Formula & Functional & Remark & Average bond length d_avg [Å] \\
\hline
amorphous Si-P-Ge-O (cation ratio Si:P:Ge = 90:6:4) & ML-r2SCAN+rVV10 & a learned potential made the glass & 1.62 \\
amorphous aluminum magnesium silicon zirconium oxide (Al0.45Mg0.34Si0.16Zr0.05O1.435) & ML-r2SCAN+rVV10 & a learned potential made the glass & 1.87 \\
amorphous Al65Nb25Si7B3 oxide & ML-r2SCAN+rVV10 & a learned potential made the glass & 1.84 \\
amorphous tantalum strontium oxide (Ta0.75Sr0.25O2.125) & ML-r2SCAN+rVV10 & a learned potential made the glass & 2.16 \\
amorphous Zn61Si20W19 oxide & ML-r2SCAN+rVV10 & a learned potential made the glass & 1.89 \\
amorphous Si94B6 oxynitride with 13% N & ML-r2SCAN+rVV10 & a learned potential made the glass & 1.62 \\
amorphous niobium tellurium oxide (Nb0.61Te0.39O2.305) & ML-r2SCAN+rVV10 & a learned potential made the glass & 1.96 \\
amorphous Zr39Hf32La29 oxynitride with 50% N & ML-r2SCAN+rVV10 & a learned potential made the glass & 2.26 \\
amorphous Cu3H2 (1.872 g/cm3) & ML-r2SCAN+rVV10 & a learned potential made the glass & 2.16 \\
amorphous Co-Ta-Zr-P (24 at.% Ta, 15 at.% Zr and 12 at.% P, balance Co) & ML-r2SCAN & a learned potential made the glass & 2.71 \\
amorphous C-B-N (41 at.% B and 5 at.% N, balance C, 2.849 g/cm3) & ML-r2SCAN+rVV10 & a learned potential made the glass & 1.58 \\
amorphous Fe-Co-B-Mo (23 at.% Co, 19 at.% B and 12 at.% Mo, balance Fe) & ML-r2SCAN & a learned potential made the glass & 2.50 \\
amorphous SiB1.1C6.6N1.3 (3.048 g/cm3) & ML-r2SCAN+rVV10 & a learned potential made the glass & 1.58 \\
amorphous Te-S-Ga-Ge (27 at.% S, 9 at.% Ga and 3 at.% Ge, balance Te) & ML-r2SCAN+rVV10 & a learned potential made the glass & 2.58 \\
amorphous hafnium strontium niobium oxide (Hf0.5Sr0.32Nb0.18O1.77) & ML-r2SCAN+rVV10 & a learned potential made the glass & 2.25 \\
amorphous Ga-Ta (14 at.% Ta, balance Ga) & ML-r2SCAN & a learned potential made the glass & 2.66 \\
amorphous Si-La-Sr-O (cation ratio Si:La:Sr = 80:10:10) & ML-r2SCAN+rVV10 & a learned potential made the glass & 1.89 \\
amorphous tin silicon magnesium oxide (Sn0.44Si0.34Mg0.22O1.78) & ML-r2SCAN+rVV10 & a learned potential made the glass & 1.94 \\
amorphous silicon hafnium aluminum oxide (Si0.62Hf0.25Al0.13O1.935) & ML-r2SCAN+rVV10 & a learned potential made the glass & 1.79 \\
amorphous Zr48Te36Ta16 oxide & ML-r2SCAN+rVV10 & a learned potential made the glass & 2.05 \\
amorphous Ta73Lu27 oxide & ML-r2SCAN+rVV10 & a learned potential made the glass & 2.05 \\
amorphous Si0.556C0.322N0.122:H (10 at.% H, 2.366 g/cm3) & ML-r2SCAN+rVV10 & a learned potential made the glass & 1.95 \\
amorphous Zr63Bi24Hf13 oxide & ML-r2SCAN+rVV10 & a learned potential made the glass & 2.17 \\
amorphous silicon boron aluminum calcium oxide (Si0.48B0.21Al0.2Ca0.11O1.685) & ML-r2SCAN+rVV10 & a learned potential made the glass & 1.75 \\
amorphous Hf83Y12Zr5 oxide & ML-r2SCAN+rVV10 & a learned potential made the glass & 2.13 \\
amorphous Ta-Al-Ti-O (cation ratio Ta:Al:Ti = 76:19:5) & ML-r2SCAN+rVV10 & a learned potential made the glass & 1.93 \\
amorphous indium titanium oxide (In0.71Ti0.29O1.645) & ML-r2SCAN+rVV10 & a learned potential made the glass & 2.10 \\
amorphous Ge8Te79Se13 & ML-r2SCAN+rVV10 & a learned potential made the glass & 2.73 \\
amorphous Al32.5Mg11B4.3O24N28.2 & ML-r2SCAN+rVV10 & a learned potential made the glass & 1.88 \\
amorphous Ta-Se-In (34 at.% Se and 27 at.% In, balance Ta) & ML-r2SCAN+rVV10 & a learned potential made the glass & 2.80 \\
amorphous Ge29As17Sb4Te50 & ML-r2SCAN+rVV10 & a learned potential made the glass & 2.65 \\
amorphous Bi33Sb24Te43 & ML-r2SCAN+rVV10 & a learned potential made the glass & 2.92 \\